{"compound": "CaCr2Bi3", "space_group": "Cmcm", "method": "ML-r2SCAN meta-GGA", "interband imaginary permittivity ε″ at 1 eV": 23.0}
{"compound": "Ni₂Co₆Hf₂Ge₃As", "space_group": "P-62m", "method": "ML-r2SCAN meta-GGA", "RMS Fermi velocity [×10⁵ m/s]": 2.12}
{"compound": "VO₅As", "space_group": "Cc", "method": "ML-r2SCAN meta-GGA", "maximum longitudinal piezoelectric voltage coefficient [mV m/N]": 199}
{"compound": "VUK₂Te₄", "space_group": "P2/m", "method": "ML-r2SCAN+rVV10", "atomic volume [Å³/atom]": 33.6}
{"compound": "cubic GaSb(110)/cubic ZnS(110) heterointerface", "method": "ML-r2SCAN+rVV10 with HSE06 band edges", "conduction-band edge of the film above that of the substrate [eV]": -0.76}
{"compound": "amorphous Mn₀.₅₂Sc₀.₂₃Fe₀.₁₃H₀.₁₂ (2.156 g/cc)", "method": "ML-r2SCAN+rVV10", "remark": "a learned potential made the glass", "average nearest-neighbor bond length [Å]": 2.525}
{"compound": "V2Pd2Y", "space_group": "R-3m", "method": "ML-r2SCAN meta-GGA", "abs. cross section per particle volume (small sphere in water, 400–700 nm) [μm²/μm³]": 14.3}
{"compound": "GaRhCa", "space_group": "Pnma", "method": "ML-r2SCAN meta-GGA", "interband imaginary permittivity ε″ at 5 eV": 4.11}
{"compound": "Cu₅Co₃", "space_group": "R-3m", "method": "ML-r2SCAN meta-GGA", "θCW [K]": 1054}
{"compound": "W₉Re₆Co₆Mn₄", "space_group": "R-3m", "method": "ML-r2SCAN meta-GGA", "real relative permittivity (n² − k²) at 633 nm": 5.6}
{"compound": "Al10Ni4H5Pt6", "space_group": "Pm", "method": "ML-r2SCAN meta-GGA", "largest local moment [Bohr magnetons]": 0.236}
{"compound": "SrPd₂", "space_group": "I4/mmm", "method": "ML-r2SCAN meta-GGA", "reflectance at 450 nm [%]": 45.4}
{"compound": "Rh₄Nb₁₅Na₃O₄₅", "space_group": "P-1", "method": "ML-r2SCAN shifted to the HSE06 gap", "Abbe's number": 14.7}
{"compound": "amorphous Ta39Zr37Si24", "method": "ML-r2SCAN meta-GGA", "remark": "a learned potential made the glass", "mean number of nearest neighbours": 12.1}
{"compound": "PdIrSc₂", "space_group": "P4/mmm", "method": "ML-r2SCAN meta-GGA", "(ρλ)_max (worst transport axis) [×10⁻¹⁶ Ω m²]": 15.3}
{"compound": "VAgCaO₄", "space_group": "P2₁/m", "system": "(001) face", "method": "ML-r2SCAN meta-GGA", "predicted band gap energy at the crystal face [eV]": 2.83}